Learned estimates of DFT results for real and hypothetical materials (not simulated directly):

According to ML-r2SCAN+rVV10, a Ba3TaP3O(011) slab (space group Pnma, #62) (from the bulk band edges) has an ionization potential of 3.51 eV. According to ML-r²SCAN, a C7H13InO2(321) slab (space group P-1, #2) (from the bulk band edges) has an ionization potential of 5.37 eV. At the ML-r2SCAN+U+rVV10 level, the (110) surface of Cs3CoBr5 (space group I4/mcm) (from the bulk band edges) shows an ionization potential of 6.12 eV. According to ML-HSE, a Rb2PbS3(001) slab (space group C2/m, #12) (from the bulk band edges) has an ionization potential of 5.08 eV. At the ML-r2SCAN+rVV10 level, an Al3Sb2As(310) slab (space group P-43m, #215) (from the bulk band edges) shows an ionization potential of 5.21 eV. According to ML-r²SCAN, a Ba2Ta2O7(010) slab (space group C2/m, #12) (from the bulk band edges) has an ionization potential of 5.33 eV. According to ML-HSE, a Zn3MgGe2O8(010) slab (space group P21/c, #14) (from the bulk band edges) has an ionization potential of 8.31 eV. At the ML-r²SCAN level, the (01-11) surface of YSiBO5 (space group P3121) (from the bulk band edges) shows an ionization potential of 7.61 eV.